Q: What does ML-r²SCAN+rVV10 give for Bi2Te2Se(0001) with an YSi(111) overlayer (remark: this method failed a lab check)?
A: The work of interfacial separation is 0.7 J/m².